Estimated by a model fitted to DFT

zinc-blende GaAs (F-43m), Ge on Ga's site next to interstitial H / ML-predicted DFT-HSE06 (remark: shallow levels aren't counted) / charge-state transition level (2+/0) referenced to the VBM 0.37 eV